Rough figures, taken from calculations and perturbed at random.

Approximate DFT-HSE06 | La migration by the vacancy mechanism in GeO2 (P42/mnm, rutile, on Ge's site, paired with a vacancy of Ge, charge -5) | highest transition state energy for dopant hopping | about 1.34 eV
Turning to B_Ge in the film at the a-Ti0.50Ge0.50/Ge interface (sample 1, site 4, neighbors: 6 Ti, 2 Ge), the approximate r2SCAN (VASP, relaxed) dopant segregation energy referenced to the bulk amounts to -0.1 eV.
Density functional theory with approximate r2SCAN+rVV10 puts the work of adhesion W_adh for rigid separation for monolayer PdS2 on Nb(110) (remark: the sheet didn't stay whole) at about 6.36 J m-2.
For the E(Si site, bulk Si0.75Ge0.25) − E(main interface site) for Sn in place of Ge or Si at the interface of Si0.75Ge0.25 on Si(110) (1.19×10¹⁴ per cm²) (remark: the alloy is an ordered stand-in), the approximate DFT-r2SCAN value is about -0.01 eV.
The entry for Be on Ga's site next to Li on Ga's site in beta-Ga2O3 (C2/m) records the approximate DFT-HSE06 binding energy of the complex for Be_Ga′ + Li_Ga′ ⇌ (Be_Ga–Li_Ga)′′ (positive means attraction) as -0.1 eV.
Evaluating the CBM of the top layer relative to the bottom layer for BiTeCl on PtO2 with approximate r2SCAN+rVV10 with HSE06 band edges gives about -0.35 eV.
Within the approximate DFT-HSE06 approximation, the binding energy of the complex for neutral pair from neutral constituents (positive means attraction) for gallium-site beryllium neighboring arsenic-site tellurium in CuAu-I ordered InGaAs2 (ordered alloy phase) takes the value about 0.69 eV.
Question: For hafnium-site strontium neighboring zirconium-site yttrium in HfZrO4 (Pc, ordered alloy phase) (remark: the host may rearrange around Sr_Hf–Y_Zr(+1); the host may rearrange around Sr_Hf–Y_Zr(0)), what is the (+/0) thermodynamic transition level below the conduction band edge in approximate DFT-HSE06? Answer: about 5.17 eV.
With exchange and correlation described by approximate r2SCAN+rVV10, the work per unit area to separate the interface into two free surfaces for P63/mmc Ti3Al(10-10) on I4/mmm TiAl3(101) is about 3.32 J m-2.
If you need the work per unit area to separate the interface into two free surfaces for a cubic TmMg (100)/rhombohedral AgInO2 (01-12) junction (remark: this method failed a lab check: work of separation), approximate r2SCAN+rVV10 gives about 6.2 J m-2.
The approximate DFT-r2SCAN functional places the barrier to migration in the [1 -1 0] direction for diffusion of the N_O-V_O complex in monoclinic HfO2 (singly positive) at 2.87 eV.
This section concerns CaGe in contact with SiGe (110), whose n-type SBH in approximate r2SCAN with HSE06 band edges is about 0.48 eV.
